Ca₂Mg₁₂Sn₇ in P-6, No. 174 | ML-r²SCAN | ΔEf -0.33 eV per atom
Li₇Ti₃ in Cmmm, No. 65 | ML-r²SCAN | compression modulus 29.7 GPa
KSbO₃/CaHfO₃ heterojunction, pseudomorphic on KSbO₃(001) | an ML model of a dielectric-dependent hybrid + spin-orbit coupling (remark: this method failed a lab check) | CBM of CaHfO₃ relative to KSbO₃ 3.95 eV
hexagonal HfB₂(11-20)/triclinic HfZrO₄(001) [baddeleyite (001)] interface, coincidence cell 2 | ML-r2SCAN+rVV10 with HSE06 band edges (remark: this method failed a lab check) | n-type Schottky barrier 1.44 eV